{"compound": "ScNiPt2B", "space_group": "P4/mmm", "method": "ML-r²SCAN", "formation energy [eV/atom]": -0.72}
{"compound": "In0.1875Ga0.8125As0.6875Sb0.3125/InxGa1−xAs (x = 0.4375) heterojunction (substrate: GaAs(001))", "method": "ML-HSE06 + SOC", "remark": "this method failed a lab check", "electron barrier from the first layer into the second [eV]": -0.27}
{"compound": "SrHfxTi1−xO3 (x = 0.5)/CaZrxTi1−xO3 (x = 0.75) heterojunction (substrate: SrHf0.75Sn0.25O3(001))", "method": "an ML model of a dielectric-dependent hybrid + SOC", "remark": "this method failed a lab check", "electron barrier from the first layer into the second [eV]": 0.04}
{"compound": "a-Ta23.3Al7.4O69.3", "method": "ML-r²SCAN", "remark": "a learned potential made the glass", "static dielectric constant": 14.8}
{"compound": "ordered Hf0.75Ti0.25N", "space_group": "Pmm2", "system": "(010)-oriented surface", "method": "ML-RPBE", "adsorption energy of O by RPBE [eV]": -1.51}
{"compound": "film of MoN on CdSe (10-10)", "method": "ML-r²SCAN", "interface energy [J/m²]": -2.17}
{"compound": "Zr2Si2MoOs", "space_group": "R3", "method": "ML-r²SCAN", "formation energy [eV/atom]": -0.72}
{"compound": "Ba2GaSnSb", "space_group": "P21/m", "system": "(001)-oriented surface", "method": "ML-r2SCAN+rVV10", "work function [eV]": 2.23}